# ML estimates for possibly hypothetical materials

At the ML-r2SCAN+rVV10 level, an orthorhombic CsS (101)/cubic BAs (110) junction (remark: this method failed a lab check) shows a work of separation per unit area of 0.28 J m⁻².

At the ML-r2SCAN+rVV10 level, Pnma Cr3C(010) on Fm-3m CaS(100) (remark: this method failed a lab check) shows a work of separation per unit area of 1.69 J m⁻².

At the ML-r2SCAN+rVV10 level, a cubic HfC (100)/hexagonal Sc2O2S (0001) junction, coincidence cell 2 (remark: this method failed a lab check) shows a work of separation per unit area of 1.01 J m⁻².

At the ML-r2SCAN+rVV10 level, a monoclinic HgCdO2 (11-1)/tetragonal GeO2 (100) junction (remark: this method failed a lab check) shows a work of separation per unit area of 0.64 J m⁻².

According to ML-r2SCAN+rVV10, a trigonal HfS2 (0001)/cubic Ag (110) junction (remark: this method failed a lab check) has a work of separation per unit area of 0.86 J m⁻².

At the ML-r2SCAN+rVV10 level, a cubic YSe (100)/cubic NbRuSb (110) junction (remark: this method failed a lab check) shows a work of separation per unit area of 1.76 J m⁻².

According to ML-r2SCAN+rVV10, a trigonal BaSb2O6 (11-20)/hexagonal MoTe2 (0001) junction (remark: this method failed a lab check) has a work of separation per unit area of 0.34 J m⁻².

At the ML-r2SCAN+rVV10 level, a cubic GaP (110)/monoclinic GdNbO4 (010) junction (remark: this method failed a lab check) shows a work of separation per unit area of 0.57 J m⁻².

At the ML-r2SCAN+rVV10 level, a cubic YbHg (110)/TaN (11-20) [P-62m] junction (remark: this method failed a lab check) shows a work of separation per unit area of 2.40 J m⁻².

According to ML-r2SCAN+rVV10, Fm-3m PbTe(110) on Cmme Pb2OClF(010) (remark: this method failed a lab check) has a work of separation per unit area of 0.34 J m⁻².

According to ML-r2SCAN+rVV10, a W (100) [Im-3m]/orthorhombic Ba2ZnBi2 (010) junction (remark: this method failed a lab check) has a work of separation per unit area of 1.74 J m⁻².

At the ML-r2SCAN+rVV10 level, a cubic SrTe (100)/cubic RuSe2 (100) junction (remark: this method failed a lab check) shows a work of separation per unit area of 0.72 J m⁻².

At the ML-r2SCAN+rVV10 level, a rhombohedral RbLuS2 (10-14)/rhombohedral InSe (0001) junction (remark: this method failed a lab check) shows a work of separation per unit area of 0.28 J m⁻².

According to ML-r2SCAN+rVV10, a rhombohedral BiAlO3 (11-20)/cubic ZrOS (110) junction (remark: this method failed a lab check) has a work of separation per unit area of 1.96 J m⁻².

At the ML-r2SCAN+rVV10 level, a cubic Mg3NF3 (100)/MgS (100) [F-43m] junction, coincidence cell 2 (remark: this method failed a lab check) shows a work of separation per unit area of 0.93 J m⁻².

According to ML-r2SCAN+rVV10, a cubic TbAs (100)/tetragonal CuInSe2 (110) junction (remark: this method failed a lab check) has a work of separation per unit area of 0.73 J m⁻².

According to ML-r2SCAN+rVV10, Pnma Cs2S(001) on I4/mmm Ba2ZnN2(110), fit 2 (remark: this method failed a lab check) has a work of separation per unit area of 0.38 J m⁻².

At the ML-r2SCAN+rVV10 level, a monoclinic Nb2O5 (111)/hexagonal PtSn (10-10) junction (remark: this method failed a lab check) shows a work of separation per unit area of 0.74 J m⁻².

According to ML-r2SCAN+rVV10, a cubic V3Sb (111)/hexagonal LaSeF (10-12) junction, coincidence cell 2 (remark: this method failed a lab check) has a work of separation per unit area of 2.00 J m⁻².

At the ML-r2SCAN+rVV10 level, a tetragonal Nb5Te4 (110)/TiO2 (100) [P42/mnm] junction (remark: this method failed a lab check) shows a work of separation per unit area of 0.62 J m⁻².

At the ML-r2SCAN+rVV10 level, a cubic La2Sn2O7 (100)/trigonal ZrS2 (0001) junction (remark: this method failed a lab check) shows a work of separation per unit area of 0.64 J m⁻².

According to ML-r2SCAN+rVV10, a trigonal V6C5 (0001)/trigonal ZrS2 (0001) junction (remark: this method failed a lab check) has a work of separation per unit area of 1.58 J m⁻².

At the ML-r2SCAN+rVV10 level, P4/mmm NbIr(110) on Fm-3m Fe3Al(100) (remark: this method failed a lab check) shows a work of separation per unit area of 5.00 J m⁻².

According to ML-r2SCAN+rVV10, a tetragonal GeO2 (110)/cubic Ba2MgWO6 (110) junction (remark: this method failed a lab check) has a work of separation per unit area of 1.25 J m⁻².

At the ML-r2SCAN+rVV10 level, an orthorhombic Cu3Ge (001)/hexagonal WC (10-10) junction (remark: this method failed a lab check) shows a work of separation per unit area of 2.83 J m⁻².

At the ML-r2SCAN+rVV10 level, a tetragonal MgSiAs2 (110)/hexagonal BaAl2O4 (0001) junction (remark: this method failed a lab check) shows a work of separation per unit area of 1.36 J m⁻².

At the ML-r2SCAN+rVV10 level, a tetragonal IrO2 (100)/monoclinic BiO2 (11-1) junction (remark: this method failed a lab check) shows a work of separation per unit area of 1.43 J m⁻².

At the ML-r2SCAN+rVV10 level, a hexagonal Sr (0001)/tetragonal SrHBr (001) junction (remark: this method failed a lab check) shows a work of separation per unit area of 0.25 J m⁻².

According to ML-r2SCAN+rVV10, P21/m MoTe2(001) on Fm-3m Ni(100), fit 2 (remark: this method failed a lab check) has a work of separation per unit area of 1.73 J m⁻².

At the ML-r2SCAN+rVV10 level, an orthorhombic CuTe (001)/orthorhombic PdF4 (100) junction (remark: this method failed a lab check) shows a work of separation per unit area of 0.96 J m⁻².

At the ML-r2SCAN+rVV10 level, an orthorhombic CaSO4 (100)/cubic SrTiO3 (110) junction (remark: this method failed a lab check) shows a work of separation per unit area of 0.97 J m⁻².

According to ML-r2SCAN+rVV10, P4/mmm MnAl(201) on P63/mmc Ru(0001), fit 4 (remark: this method failed a lab check) has a work of separation per unit area of 4.47 J m⁻².